Estimates, from a fitted model

Columns: ML-estimated resistivity [μΩ cm]; ML-estimated energy of formation [eV/atom]; ML-estimated hardness [GPa]; ML-estimated thermal conductivity κ [W m⁻¹ K⁻¹]
Ca5As12Rh19: 76 -0.72 6.7 12
Ta5Ge3: 115 -0.40 9 10
Ta7Mn6: 39.5 -0.17 10 28
P63/mmc W2Al2C: 71 -0.19 7.2 17